A fitted model's guesses for real and hypothetical materials (not first-principles results).

[ML-r²SCAN] La3Ta2Cu5Ru2Pt6Au3 [P4mm]: volume-normalised absorption cross-section of a small spherical particle in water over 700–1350 nm = 4.14 μm²/μm³
[ML-r²SCAN] caesium iodate [R3m]: ab-plane effective electron mass = 0.65 m_e
[ML-r²SCAN] Ba5MgAg6 [Immm]: R(550 nm) = 44.7 %
[ML-r²SCAN with HSE06 band edges] sillenite-type bismuth silicon oxide, point defect Si_i, in the growth regime where the defect forms most readily (remark: further charges may be stable): defect formation energy at the valence band maximum (q = -1) = 8.51 eV